Approximate values from a learned model.

| formula | space group | theory | result |
|---|---|---|---|
| Ho2MnOs3 | R-3m | ML-r2SCAN, quasi-harmonic to first order | mean linear thermal expansion coefficient at 300 K from r2SCAN 7.4 ×10⁻⁶ K⁻¹ |
| Y2O2S | Cm | ML-r2SCAN | average linear thermal expansion coefficient at 300 K 8.0 ×10⁻⁶ K⁻¹ |
| ZrVN2 | P4/mmm | ML-r2SCAN | average linear thermal expansion coefficient at 300 K 6.9 ×10⁻⁶ K⁻¹ |
| Np3Co6Sn4Ge2 | P2 | ML-r2SCAN | average linear thermal expansion coefficient at 300 K 13.0 ×10⁻⁶ K⁻¹ |
| Au3In | P63/mmc | ML-r2SCAN, quasi-harmonic to first order | mean linear thermal expansion coefficient at 300 K from r2SCAN 20.2 ×10⁻⁶ K⁻¹ |
| SmTm9Bi2Pt2Pb7Ge2SiO42 | C2/m | ML-r2SCAN, quasi-harmonic to first order | mean linear thermal expansion coefficient at 300 K from r2SCAN 8.8 ×10⁻⁶ K⁻¹ |
| SnOClH | C2/m | ML-r2SCAN+rVV10, quasi-harmonic to first order | mean linear thermal expansion coefficient at 300 K from r2SCAN 24.2 ×10⁻⁶ K⁻¹ |
| LiZnSb | P-43m | ML-r2SCAN, quasi-harmonic to first order | mean linear thermal expansion coefficient at 300 K from r2SCAN 19.6 ×10⁻⁶ K⁻¹ |
| BiSc3S2 | Immm | ML-r2SCAN+rVV10, quasi-harmonic to first order | mean linear thermal expansion coefficient at 300 K from r2SCAN 13.5 ×10⁻⁶ K⁻¹ |
| Sr3CaGeN4 | Pnna | ML-r2SCAN | average linear thermal expansion coefficient at 300 K 10.3 ×10⁻⁶ K⁻¹ |
| Fe3Pt2 | C2 | ML-r2SCAN, quasi-harmonic to first order | mean linear thermal expansion coefficient at 300 K from r2SCAN 11.3 ×10⁻⁶ K⁻¹ |
| LaSbSiO6 | P6322 | ML-r2SCAN, quasi-harmonic to first order | mean linear thermal expansion coefficient at 300 K from r2SCAN 3.9 ×10⁻⁶ K⁻¹ |
| Ag4Zr3 | R-3m | ML-r2SCAN, quasi-harmonic to first order | mean linear thermal expansion coefficient at 300 K from r2SCAN 12.8 ×10⁻⁶ K⁻¹ |
| K2Mg2Se2S | C2/m | ML-r2SCAN+rVV10, quasi-harmonic to first order | mean linear thermal expansion coefficient at 300 K from r2SCAN 20.8 ×10⁻⁶ K⁻¹ |
| Sn2AuI7 | P-1 | ML-r2SCAN+rVV10, quasi-harmonic to first order | mean linear thermal expansion coefficient at 300 K from r2SCAN 29.6 ×10⁻⁶ K⁻¹ |
| MnSO3·3H2O | P212121 | ML-r2SCAN, quasi-harmonic to first order | mean linear thermal expansion coefficient at 300 K from r2SCAN 18.0 ×10⁻⁶ K⁻¹ |
| Lu2RuAl | P4/mmm | ML-r2SCAN, quasi-harmonic to first order | mean linear thermal expansion coefficient at 300 K from r2SCAN 9.4 ×10⁻⁶ K⁻¹ |
| Ti3Mn10Nb2 | P63/mmc | ML-r2SCAN, quasi-harmonic to first order | mean linear thermal expansion coefficient at 300 K from r2SCAN 10.7 ×10⁻⁶ K⁻¹ |
| Ti14InC3N2 | Cmme | ML-r2SCAN+rVV10, quasi-harmonic to first order | mean linear thermal expansion coefficient at 300 K from r2SCAN 6.2 ×10⁻⁶ K⁻¹ |
| C2NiBe | P4/nmm | ML-r2SCAN, quasi-harmonic to first order | mean linear thermal expansion coefficient at 300 K from r2SCAN 7.0 ×10⁻⁶ K⁻¹ |
| Mg3TiCoSb6As | F-43m | ML-r2SCAN, quasi-harmonic to first order | mean linear thermal expansion coefficient at 300 K from r2SCAN 8.1 ×10⁻⁶ K⁻¹ |
| Sr3La2Cu3O10 | Cmmm | ML-r2SCAN | average linear thermal expansion coefficient at 300 K 13.4 ×10⁻⁶ K⁻¹ |
| rock-salt BeO | - | ML-r2SCAN, quasi-harmonic to first order | mean linear thermal expansion coefficient at 300 K from r2SCAN 7.9 ×10⁻⁶ K⁻¹ |
| Na3SiS3 | P21/c | ML-r2SCAN+rVV10 | average linear thermal expansion coefficient at 300 K 26.9 ×10⁻⁶ K⁻¹ |